Predictions of a model fitted to DFT for known or invented materials (not simulated directly)

ML-HSE06 + spin-orbit coupling predicts that an InP/AlAs heterostructure, strained to GaAs (001) (remark: this method failed a lab check) has a barrier height for electrons going from the first layer to the second layer of 0.30 eV. ML-HSE06 + spin-orbit coupling gives a SiGe (59.375% Ge)/SiSn (6.25% Sn) heterostructure, strained to Si (001) (remark: this method failed a lab check) a barrier height for electrons going from the first layer to the second layer of -0.23 eV. ML-HSE06 + spin-orbit coupling predicts that a GaAsSb (81.25% Sb)/GaAs heterostructure, strained to InP (001) (remark: this method failed a lab check) has a barrier height for electrons going from the first layer to the second layer of -0.47 eV. ML-HSE06 + spin-orbit coupling predicts that an In0.8125Al0.1875As0.4375P0.5625/In0.1875Al0.8125As0.8125Sb0.1875 heterostructure, strained to In0.5Al0.5As (110) (remark: this method failed a lab check) has a barrier height for electrons going from the first layer to the second layer of 0.54 eV. ML-HSE06 + spin-orbit coupling gives an AlSb/InAlAs (25% In) heterostructure, strained to GaSb (001) (remark: this method failed a lab check) a barrier height for electrons going from the first layer to the second layer of -0.53 eV. ML-HSE06 + spin-orbit coupling predicts that an InP/AlAsSb (81.25% Sb) heterostructure, strained to GaSb (001) (remark: this method failed a lab check) has a barrier height for electrons going from the first layer to the second layer of 0.86 eV. ML-HSE06 + spin-orbit coupling gives a MgZnO (25% Mg)/GaN heterostructure, strained to Mg0.375Zn0.625O (0001) (remark: this method failed a lab check) a barrier height for electrons going from the first layer to the second layer of -0.05 eV. ML-HSE06 + spin-orbit coupling predicts that an In0.25Al0.5625Ga0.1875As/AlGaP (50% Al) heterostructure, strained to GaP (001) (remark: this method failed a lab check) has a barrier height for electrons going from the first layer to the second layer of 0.05 eV. ML-HSE06 + spin-orbit coupling predicts that an In0.75Al0.25As0.5P0.5/Cd0.3125Mg0.6875S0.0625Se0.9375 heterostructure, strained to InP (001) (remark: this method failed a lab check) has a barrier height for electrons going from the first layer to the second layer of 0.22 eV. ML-HSE06 + spin-orbit coupling predicts that a GaAsP (6.25% P)/In0.1875Al0.375Ga0.4375As0.75Sb0.25 heterostructure, strained to In0.1875Al0.8125P (001) (remark: this method failed a lab check) has a barrier height for electrons going from the first layer to the second layer of -0.03 eV. ML-HSE06 + spin-orbit coupling gives ZnSe/In0.3125Al0.6875P on InP(110) (remark: this method failed a lab check) a barrier height for electrons going from the first layer to the second layer of 0.24 eV. ML-HSE06 + spin-orbit coupling predicts that a Zn0.6875Mg0.3125S0.1875Se0.8125/InP heterostructure, strained to In0.375Al0.625As (001) (remark: this method failed a lab check) has a barrier height for electrons going from the first layer to the second layer of -0.41 eV. ML-HSE06 + spin-orbit coupling predicts that In0.125Ga0.875As/Ge0.9375Sn0.0625 on GaAs(110) (remark: this method failed a lab check) has a barrier height for electrons going from the first layer to the second layer of 0.01 eV. ML-HSE06 + spin-orbit coupling predicts that an InGaAs (56.25% In)/Al0.6875Ga0.3125As0.625Sb0.375 heterostructure, strained to GaAs (110) (remark: this method failed a lab check) has a barrier height for electrons going from the first layer to the second layer of 0.44 eV. ML-HSE06 + spin-orbit coupling predicts that an In0.1875Al0.1875Ga0.625N/GaN heterostructure, strained to AlN (0001) (remark: this method failed a lab check) has a barrier height for electrons going from the first layer to the second layer of 0.38 eV. ML-HSE06 + spin-orbit coupling gives a ZnSe/SiGe (25% Ge) heterostructure, strained to GaAs (110) (remark: this method failed a lab check) a barrier height for electrons going from the first layer to the second layer of -0.26 eV. ML-HSE06 + spin-orbit coupling predicts that a SiSn (9.375% Sn)/CdMgS (31.25% Cd) heterostructure, strained to Si0.75Ge0.25 (110) (remark: this method failed a lab check) has a barrier height for electrons going from the first layer to the second layer of 0.27 eV. ML-HSE06 + spin-orbit coupling predicts that an InGaAs (37.5% In)/Al0.5625Ga0.4375As0.375P0.625 heterostructure, strained to GaAs (001) (remark: this method failed a lab check) has a barrier height for electrons going from the first layer to the second layer of 0.37 eV. ML-HSE06 + spin-orbit coupling predicts that InAs/In0.4375Al0.5625As0.75Sb0.25 on InAs(001) (remark: this method failed a lab check) has a barrier height for electrons going from the first layer to the second layer of 0.76 eV. ML-HSE06 + spin-orbit coupling gives an In0.25Al0.5625Ga0.1875As/AlAsSb (37.5% Sb) heterostructure, strained to GaAs (001) (remark: this method failed a lab check) a barrier height for electrons going from the first layer to the second layer of -0.22 eV. ML-HSE06 + spin-orbit coupling gives a MgSe/Al0.625Ga0.375P0.5Sb0.5 heterostructure, strained to InP (001) (remark: this method failed a lab check) a barrier height for electrons going from the first layer to the second layer of -0.16 eV. ML-HSE06 + spin-orbit coupling predicts that a CdSTe (6.25% Te)/InGaP (93.75% In) heterostructure, strained to AlP (001) (remark: this method failed a lab check) has a barrier height for electrons going from the first layer to the second layer of 0.39 eV. ML-HSE06 + spin-orbit coupling gives an Al0.5625Ga0.4375As0.3125Sb0.6875/In0.75Ga0.25As0.4375Sb0.5625 heterostructure, strained to GaSb (110) (remark: this method failed a lab check) a barrier height for electrons going from the first layer to the second layer of -0.67 eV. ML-HSE06 + spin-orbit coupling gives a GaAsP (68.75% P)/GaSb heterostructure, strained to InAs0.3125P0.6875 (001) (remark: this method failed a lab check) a barrier height for electrons going from the first layer to the second layer of 0.57 eV. ML-HSE06 + spin-orbit coupling gives In0.3125Al0.25Ga0.4375As/In0.125Al0.8125Ga0.0625As0.5625Sb0.4375 on InP(001) (remark: this method failed a lab check) a barrier height for electrons going from the first layer to the second layer of 0.63 eV. ML-HSE06 + spin-orbit coupling predicts that a ZnCdSe (18.75% Zn)/In0.25Al0.75As0.875Sb0.125 heterostructure, strained to Ge (110) (remark: this method failed a lab check) has a barrier height for electrons going from the first layer to the second layer of 0.66 eV. ML-HSE06 + spin-orbit coupling gives an InGaN (6.25% In)/Mg0.0625Cd0.0625Zn0.875O heterostructure, strained to In0.125Ga0.875N (0001) (remark: this method failed a lab check) a barrier height for electrons going from the first layer to the second layer of -0.26 eV. ML-HSE06 + spin-orbit coupling gives an InAs0.1875P0.75Sb0.0625/GaAsP (43.75% P) heterostructure, strained to InP (001) (remark: this method failed a lab check) a barrier height for electrons going from the first layer to the second layer of 0.27 eV. ML-HSE06 + spin-orbit coupling gives a ZnCdS (56.25% Zn)/In0.125Al0.25Ga0.625As heterostructure, strained to GaAs (001) (remark: this method failed a lab check) a barrier height for electrons going from the first layer to the second layer of 0.30 eV. ML-HSE06 + spin-orbit coupling gives an AlGaSb (12.5% Al)/InGaSb (50% In) heterostructure, strained to AlSb (001) (remark: this method failed a lab check) a barrier height for electrons going from the first layer to the second layer of -0.16 eV. ML-HSE06 + spin-orbit coupling gives InAs/GaAs0.75P0.125Sb0.125 on GaAs(001) (remark: this method failed a lab check) a barrier height for electrons going from the first layer to the second layer of 0.64 eV. ML-HSE06 + spin-orbit coupling gives an In0.6875Al0.3125As0.5625Sb0.4375/In0.3125Al0.1875Ga0.5As0.75Sb0.25 heterostructure, strained to GaAs0.8125Sb0.1875 (001) (remark: this method failed a lab check) a barrier height for electrons going from the first layer to the second layer of -0.04 eV.